Surrogate-model predictions

* zinc oxide, Nb$_{Zn}$-Sn$_{Zn}$: ML-HSE06 binding energy (positive if they attract) (between neutral defects) 0.28 eV
* bixbyite In2O3 (Ia-3), C on O's site next to Cl on O's site: ML-HSE06 (remark: shallow levels aren't counted) transition level above valence band (+3/+1) 2.39 eV
* 3C-silicon carbide (F$\bar{4}$3m), Pt$_{C}$-Sr$_{Si}$: ML-HSE06 (remark: shallow levels aren't counted) transition level above valence band (+3/+2) 0.24 eV
* ZnS (F-43m), F migration by the interstitial mechanism, zinc-blende, charge +1: surrogate r2SCAN migration barrier 1.26 eV
* aluminum nitride, B$_{Al}$-Sn$_{Al}$: ML-estimated HSE06 binding energy (positive if they attract) (B_Al(0) + Sn_Al(+1) → B_Al–Sn_Al(+1)) 0.21 eV
* diamond cubic Si (Fd-3m), Pd on Si's site next to Pt on Si's site: estimated HSE06 (remark: shallow levels aren't counted) transition level above valence band (+1/0) 0.27 eV
* rutile titanium dioxide (P4$_2$/mnm), Na$_{i}$-Ni$_{i}$: estimated HSE06 binding energy (positive if they attract) (Na_i(+1) + Ni_i(+2) → Na_i–Ni_i(+3)) 0 eV
* rhombohedral LaAlO3 (R-3c), B on La's site next to Mn on La's site: estimated HSE06 (remark: shallow levels aren't counted) transition level below conduction band (+4/+3) 5.26 eV
* magnesium oxide, Al$_{Mg}$-C$_{O}$: estimated HSE06 (remark: shallow levels aren't counted) transition level above valence band (0/-1) 3.83 eV
* IGZO (P2/m), Ge$_{Ga}$-Li$_{In}$, ordered mixed crystal: ML-estimated HSE06 binding energy (positive if they attract) (Ge_Ga(+1) + Li_In(-2) → Ge_Ga–Li_In(-1)) 0.68 eV
* α-aluminum oxide, Ca$_{Al}$-P$_{O}$: ML-predicted HSE06 (remark: shallow levels aren't counted) transition level above valence band (+3/+2) 1.6 eV
* cubic diamond (carbon), Te$_{C}$-Cu$_{i}$: surrogate HSE06 binding energy (positive if they attract) (Fermi level at the valence band's top) -2.01 eV
* monoclinic hafnia (P2$_1$/c), Be$_{Hf}$-Na$_{Hf}$: ML-estimated HSE06 binding energy (positive if they attract) (Be_Hf(-2) + Na_Hf(-1) → Be_Hf–Na_Hf(-3)) 1.09 eV
* β-gallium(III) oxide (C2/m), Si$_{Ga}$-W$_{Ga}$: surrogate HSE06 (remark: shallow levels aren't counted) transition level above valence band (+2/+1) 3.24 eV
* α-quartz germania (P3$_1$21), Mo$_{Ge}$-Cl$_{i}$: estimated HSE06 binding energy (positive if they attract) (Mo_Ge(+2) + Cl_i(+1) → Mo_Ge–Cl_i(+3)) -1.07 eV
* zinc telluride, interstitial Sb (Sb$_{i}$) diffusion, +3 charge state: ML-r2SCAN migration barrier 1.16 eV
* β-silicon nitride, Si$_{N}$-Be$_{i}$: ML-estimated HSE06 (remark: shallow levels aren't counted) transition level below conduction band (-1/-3) 0.22 eV
* LiTaO3 (R3c), Nb migration by the interstitial mechanism, rhombohedral, charge +3: surrogate HSE06 migration barrier 2.21 eV
* tetragonal STO (I4/mcm), P$_{O}$-Zn$_{Ti}$: ML-estimated HSE06 binding energy (positive if they attract) (P_O(+1) + Zn_Ti(-2) → P_O–Zn_Ti(-1)) 0.62 eV
* Si2N2O (Cmc21), B on Si's site next to Cl on N's site: ML-predicted HSE06 binding energy (positive if they attract) (between neutral defects) 4.27 eV
* zircon-type hafnium silicate, Fe$_{Si}$-Va$_{Hf}$: ML-HSE06 binding energy (positive if they attract) (between neutral defects) 1.38 eV
* HfZrO4 (Pc), Mn on Zr's site next to interstitial Be, an ordered alloy: surrogate HSE06 binding energy (positive if they attract) (Mn_Zr(+1) + Be_i(+2) → Mn_Zr–Be_i(+3)) 0.15 eV
* BN (P63/mmc), Br migration by the vacancy mechanism, hexagonal, on N's site, paired with a vacancy of N, charge +1: estimated HSE06 migration barrier 5.84 eV
* diamond-cubic Ge (Fd-3m), interstitial Fe next to interstitial Li: ML-predicted HSE06 (remark: shallow levels aren't counted) transition level above valence band (+2/+1) 0.18 eV